Calculated results with some random noise added

approximate hybrid DFT (HSE06) gives Cl substituting for C in 4H-CSi a transition level below conduction band (0/-1) of 0.69 eV.